A fitted model's guesses for materials that may not exist (not simulated directly)

InAs₀.₅₆₂₅P₀.₄₃₇₅/Al₀.₅Ga₀.₅As₀.₃₇₅Sb₀.₆₂₅ interface, (001) orientation, at the in-plane lattice constant of GaSb; ML-HSE06 + SOC (remark: this method failed a lab check); valence band offset Ev(InAs₀.₅₆₂₅P₀.₄₃₇₅) − Ev(Al₀.₅Ga₀.₅As₀.₃₇₅Sb₀.₆₂₅) -0.38 eV
magnesium cobalt boride Mg₃Co₂B₃ (space group I-42m), (101)-oriented surface; ML-DFT-r2SCAN; WF 3.63 eV
titanium tantalum thallium carbide Ti₃Ta₂TlC (space group Fd-3m); ML-DFT-PBEsol; estimated E_gap 0.00 eV
amorphous La₀.₄₄Ta₀.₂₈Al₀.₂₃Ti₀.₀₅O₁.₈₁; ML-r2SCAN+rVV10 (remark: a learned potential made the glass); formation energy E_f -3.46 eV per atom
Cd15PdO8Te8 (space group C2), neutral Pd vacancy, Pd-rich; ML-DFT-r2SCAN; formation energy 0.88 eV
film of Sb (0001) on orthorhombic perovskite-structured YAlO₃ (100); ML-r2SCAN+rVV10 with HSE06 band edges; ΦBn 3.80 eV
ThTa₆Co₇SnAu₂ (space group R3m); ML-DFT-r2SCAN; bulk modulus B 192 GPa
strontium tantalum oxide SrTa₄O₁₁ (space group P2₁); ML-DFT-r2SCAN (remark: without LO-TO splitting); top zone-centre optical mode 951 cm-1
amorphous In19As35Te37Se9; ML-r2SCAN+rVV10 (remark: a learned potential made the glass); mass density 5.45 g/cm^3
amorphous silicon tantalum oxynitride (Ta/(Si+Ta) = 0.2, N/(N+O) = 0.28); ML-DFT-r2SCAN (remark: a learned potential made the glass); estimated bandgap with tail states 2.45 eV
NiCl₂·2H₂O (space group C2/m); ML-r2SCAN+U+rVV10; effective mass of a hole (m*h) 2.05 mₑ
Mg3Hf on amorphous ZrO2; ML-DFT-r2SCAN (remark: a learned potential made the glass; this method failed a lab check); effective work function 3.52 eV